These calculated values have been blurred a little, so none is exact

A Si substitutional on Hf in ferroelectric orthorhombic hafnium dioxide was studied in approximate DFT-HSE06, where its transition level ε(+1/0) measured from the VBM equals 0.7 eV. Within approximate DFT-HSE06, a defect pair of a vacant N site and a Sc substitutional on Al in aluminium nitride (AlN) is found to have a binding energy (isolated defects minus complex) for Sc<sub>Al</sub><sup>×</sup> + Va<sub>N</sub>′ → (Sc<sub>Al</sub>–Va<sub>N</sub>)′ of 1.42 eV. Within approximate DFT-r2SCAN, In<sub>i</sub> diffusion in gallium mononitride (GaN) (charge state +1) (remark: In r2SCAN a form with the displaced host atom further from the guest, or the host further rearranged, lies up to 0.2 eV below the lowest compact form) is found to have a barrier to migration along the (0 0 1) plane of 1.69 eV. An oxygen divacancy in β-gallia was studied in approximate DFT-HSE06, where its binding energy (isolated defects minus complex) for Va<sub>O</sub><sup>×</sup> + Va<sub>O</sub><sup>×</sup> → (Va<sub>O</sub>–Va<sub>O</sub>)<sup>×</sup> equals 0.2 eV. A defect pair of a P substitutional on Si and C on the Si site in zinc-blende carborundum was studied in approximate DFT-HSE06, where its binding energy (isolated defects minus complex) for E<sub>F</sub> = E<sub>v</sub> + E<sub>g</sub>/2 equals -0.27 eV. Within approximate DFT-HSE06, a N substitutional on O in cubic yttrium(III) oxide is found to have a transition level ε(+4/+2) measured down from the CBM of 4.02 eV. Se migration by the vacancy mechanism in BAs (F-43m) (zinc-blende, on As's site, paired with a vacancy of As, charge 0) was studied in approximate DFT-r2SCAN (remark: In r2SCAN the search met a form with two or more host atoms on other elements' sites, 4.9 eV under the path's top; The r2SCAN search in 64 sites also met a path whose top is at only about 6.1 eV; The program warned of unstable_filling at the lowest form or on the highest hop, so an electronic state may not be the lowest; At the highest saddle the closed shell isn't the lowest electronic state), where its migration barrier in all three dimensions equals 7.02 eV. Within approximate DFT-HSE06, Si on Al's site next to Sr on La's site in rhombohedral LaAlO3 (R-3c) is found to have a binding energy (isolated defects minus complex) for neutral defects of 5.52 eV. Within approximate DFT-HSE06, a Hf substitutional on Si in β-trisilicon tetranitride (P6<sub>3</sub>/m, #176) is found to have a transition level ε(0/-1) measured from the VBM of 4.87 eV. Zr migration by the vacancy mechanism in In2O3 (Ia-3) (bixbyite, on In's site, paired with a vacancy of In, charge -2) was studied in approximate DFT-r2SCAN, where its migration barrier in all three dimensions equals 2.44 eV. Within approximate DFT-HSE06, a defect pair of a F substitutional on O and a F substitutional on O in rutile titanium(IV) oxide (P4<sub>2</sub>/mnm, #136) (remark: sensitive to the host's soft mode) is found to have a binding energy (isolated defects minus complex) for F<sub>O</sub><sup>•</sup> + F<sub>O</sub><sup>•</sup> → (F<sub>O</sub>–F<sub>O</sub>)<sup>••</sup> of 0.01 eV. A defect pair of a La substitutional on Zr and a La substitutional on Zr in tetragonal zirconium(IV) silicate (ZrSiO<sub>4</sub>) (I4<sub>1</sub>/amd, #141) was studied in approximate DFT-HSE06, where its transition level ε(0/-1) measured from the VBM equals 0.56 eV. Within approximate DFT-HSE06, W<sub>i</sub> diffusion in elemental silicon (Si) (charge state +1, unpaired electrons: 1) (remark: If the spin changes on the way, to 3 unpaired electrons, the barrier in r2SCAN could be as low as 2.05 eV; If the spin changes on the way, to 3 unpaired electrons, the barrier in HSE06 could be as low as 1.92 eV) is found to have a migration barrier in all three dimensions of 1.81 eV. Al on Si's site next to Ge on Si's site in α-quartz SiO2 (P3221) was studied in approximate DFT-HSE06, where its binding energy (isolated defects minus complex) for Al<sub>Si</sub><sup>×</sup> + Ge<sub>Si</sub><sup>×</sup> → (Al<sub>Si</sub>–Ge<sub>Si</sub>)<sup>×</sup> equals -0.43 eV. La on Ca's site next to La on Ca's site in CaF2 (Fm-3m) was studied in approximate DFT-HSE06, where its transition level ε(+1/0) measured from the VBM equals 7.8 eV. A defect pair of a N substitutional on O and a Ca substitutional on Zr in baddeleyite (zirconium oxide) was studied in approximate DFT-HSE06 (remark: the host may rearrange around Ca_Zr–N_O(0)), where its transition level ε(+1/0) measured down from the CBM equals 3.74 eV. A defect pair of a N substitutional on O and an Al substitutional on Mg in magnesium monoxide (MgO) was studied in approximate DFT-HSE06 (remark: Al_Mg–N_O(+4) may not be converged), where its binding energy (isolated defects minus complex) for Al<sub>Mg</sub><sup>•</sup> + N<sub>O</sub><sup>•••</sup> → (Al<sub>Mg</sub>–N<sub>O</sub>)<sup>••••</sup> equals -0.17 eV. F<sub>i</sub> diffusion in cubic dicopper oxide (Cu<sub>2</sub>O) (Pn-3m, #224) (cuprite, charge state -1) was studied in approximate DFT-r2SCAN (remark: The lowest form's or the saddle's largest moves, in the smaller cell and then in HSE06, add up to over 0.8 Å, so HSE06's value is less sure), where its migration barrier in all three dimensions equals 0.62 eV. Within approximate DFT-r2SCAN, Pd migration by the vacancy mechanism in Mo (Im-3m) (bcc, on Mo's site, paired with a vacancy of Mo) is found to have a migration barrier in all three dimensions of 1.85 eV. A defect pair of a La substitutional on Hf and an Al substitutional on Zr in monoclinic ordered Hf<sub>0.5</sub>Zr<sub>0.5</sub>O<sub>2</sub> (Pc, #7) (an ordered alloy) was studied in approximate DFT-HSE06 (remark: the host may rearrange around Al_Zr–La_Hf(0)), where its transition level ε(0/-2) measured from the VBM equals 1.56 eV. Within approximate DFT-HSE06, a defect pair of a P substitutional on Te and a P substitutional on Te in cadmium(II) telluride (CdTe) (remark: a lower state of P_Te–P_Te(+1) may be missing; the host may rearrange around P_Te(+1)) is found to have a binding energy (isolated defects minus complex) for P<sub>Te</sub>′ + P<sub>Te</sub><sup>•</sup> + h⁺ → (P<sub>Te</sub>–P<sub>Te</sub>)<sup>•</sup> of 0.63 eV. N on C's site next to S on C's site in C (Fd-3m) was studied in approximate DFT-HSE06 (remark: N_C–S_C(-1) has rearranged away from the named sites), where its transition level ε(+1/-1) measured from the VBM equals 4.46 eV. Ti<sub>i</sub> diffusion in hexagonal beryllium monoxide (BeO) (P6<sub>3</sub>mc, #186) (wurtzite, charge state +4) was studied in approximate DFT-r2SCAN (remark: In r2SCAN another form that isn't compact lies up to 0.1 eV below the one that the barrier counts from), where its barrier to migration along the (0 0 1) plane equals 2.37 eV. Within approximate DFT-HSE06, a defect pair of a substitutional Ga impurity and a substitutional Bi impurity in germanium (Ge) is found to have a binding energy (isolated defects minus complex) for E<sub>F</sub> = E<sub>v</sub> + E<sub>g</sub>/2 of 0.05 eV.